Surrogate-model predictions

wurtzite ZnO, substitutional Cu on the Zn sublattice paired with a Mn atom at an interstitial site by ML-predicted HSE06 → charge-neutral pair binding energy 1.19 eV
α-Al2O3, Ca in place of one Al atom next to a C_i interstitial by ML-predicted HSE06 → defect-pair binding energy for Ca_Al(-1) + C_i(+4) → Ca_Al–C_i(+3) 2.61 eV
wurtzite AlN, Na occupying one Al site immediately neighbouring the V_N defect by ML-estimated HSE06 (remark: shallow levels aren't counted) → location of ε(0/-1) above the valence band edge 2.2 eV
4H-SiC, complex of N at a site normally held by Si and the Ru_C substitutional defect at nearest-neighbour separation by estimated HSE06 (remark: shallow levels aren't counted) → +3/+2 ionization level above the VBM 1.08 eV
bixbyite Y2O3, nearest-neighbor pair of a F interstitial and Li at an Y site by surrogate HSE06 (remark: shallow levels aren't counted) → depth of the -2/-3 level below the CBM 3.45 eV
diamond cubic Si in Fd-3m, Sb on Si's site next to interstitial vanadium (V, which isn't a vacancy) by ML-predicted HSE06 → binding energy (positive if they attract) (between neutral defects) 0.34 eV
alpha-GaN, Al on Ga's site next to Ta on Ga's site by surrogate HSE06 (remark: shallow levels aren't counted) → transition level above valence band (+1/0) 2.98 eV
HfZrO4 in Pc, Na replacing a Zr atom next to a Ti_Zr substitution, an ordered alloy by ML-HSE06 → pair binding energy (Na_Zr(0) + Ti_Zr(0) → Na_Zr–Ti_Zr(0)) 0.47 eV
rutile SnO2 in P42/mnm, C in place of one O atom paired with a vacancy on the O site by estimated HSE06 (remark: shallow levels aren't counted) → (+6/+4) level measured from the valence band maximum 0.98 eV
HfO2 in Pca21, -2 state of Se(i), polar orthorhombic by ML-r2SCAN → migration enthalpy 1.15 eV
zinc-blende SiGe, nearest-neighbour pair of a single S atom replacing Si and Ga occupying one Si site, an ordered alloy by estimated HSE06 (remark: shallow levels aren't counted) → transition level above valence band (+1/0) 0.73 eV
alpha-quartz SiO2 in P3221, Ca on Si's site next to Te on O's site by ML-estimated HSE06 → binding energy, neutral complex from neutral partners 4.7 eV